Values estimated by a neural network for real and hypothetical materials (not calculations)

Formula & Space group & Case & Theory & Remark & Result \\
\hline
GaSe monolayer/RuO2 (110) interface & - & - & ML-r2SCAN+rVV10 & - & energy per unit area to separate the interface into unrelaxed slabs 0.4 J m-2 \\
amorphous Ge0.07As0.2Se0.21S0.52 & - & - & an ML model of a learned potential & - & density (d) 3.0 g/cm^3 \\
Zn2Fe13NiIr10Rh2 & I4/mmm & - & ML-r²SCAN & - & Drude plasma energy ħΩ_p 3.5 eV \\
amorphous Hf0.3Te0.24Se0.42S0.04 & - & - & ML-r²SCAN & a learned potential made the glass & DC dielectric constant 19 \\
TmPd3O4 & Pm-3n & neutral O vacancy, O-rich & ML-r²SCAN & - & defect formation enthalpy ΔHf 2.8 eV \\
AlPdPt6 & P4/mmm & (111) surface & ML-r²SCAN & - & work function φ 5.1 eV \\
LiMgHf2Ir2AlSn & R3m, No. 160 & temperature: 300 & ML-r²SCAN & - & isotopically pure average lattice thermal conductivity at 300 K (r2SCAN, BTE) 5 W/(m·K) \\
Al0.3125Ga0.6875Sb/Zn0.125Mg0.875S0.125Se0.875 heterojunction grown on InP(001) & - & - & ML-HSE06 + SOC & this method failed a lab check & barrier height for holes going from Al0.3125Ga0.6875Sb to Zn0.125Mg0.875S0.125Se0.875 2.5 eV \\